# Machine-learning estimates for real and hypothetical materials

We ran ML-DFT (r2SCAN) on PdGe₂Ga₃ (Cc) and found that its compression modulus is 82 GPa.
We ran ML-DFT (r2SCAN) on non-crystalline Si–La–Al–O–N (29.6 at.% Si, 3.2 at.% La, 2.5 at.% Al, 58.9 at.% O and 5.8 at.% N) (remark: a learned potential made the glass) and found that its formation energy per atom is -2.80 eV per atom.
When SrCuAl₂Ir (I4/mmm) is calculated with ML-DFT (r2SCAN), the compression modulus is 81 GPa.
When amorphous La58Hf28Zr14 oxide is calculated with ML-DFT (r2SCAN) (remark: a learned potential made the glass), the total dielectric constant (electronic + ionic) is 23.9.
When Ta₄Mo₁₁B₂₀ (Immm) is calculated with ML-DFT (r2SCAN), the E_f is -0.55 eV per atom.
We ran ML-DFT (r2SCAN) on Cs7KRe2H18 (R-3m) and found that its hole eff. mass is 11.5 m_0.
We ran ML-DFT (r2SCAN) on Nb₃Ir(PO₄)₆ (R3) and found that its εs is 10.7.
We ran ML-DFT (r2SCAN) on non-crystalline Y–Al–O–N (34.3 at.% Y, 9.7 at.% Al, 36.4 at.% O and 19.6 at.% N) (remark: a learned potential made the glass) and found that its total dielectric constant (electronic + ionic) is 18.7.